Within ML-r2SCAN with hybrid band edges, La0.8Al0.2O1.5 on top of WSe2 monolayer (remark: a learned potential made the glass; this method failed a lab check) is found to have an electron tunneling barrier of 3.03 eV.

B0.9Al0.1O1.5 on top of Ge was studied in ML-r2SCAN with hybrid band edges (remark: a learned potential made the glass; this method failed a lab check), where its electron tunneling barrier equals 4.86 eV.

Within ML-r2SCAN with hybrid band edges, HfxTi1−xO2 (x = 0.6) on top of Ge (remark: a learned potential made the glass; this method failed a lab check) is found to have an electron tunneling barrier of 1.79 eV.

Si0.7Al0.3O1.85 on top of SiGe was studied in ML-r2SCAN with hybrid band edges (remark: a learned potential made the glass; this method failed a lab check), where its electron tunneling barrier equals 3.34 eV.